- InYN₂ (Pna2₁): ML-GW (G0W0@HSE06) predicted E_g 2.74 eV
- SrCa₂La₂N₄ (Pnna): ML-DD-r²SCANH with spin-orbit coupling predicted E_g 2.00 eV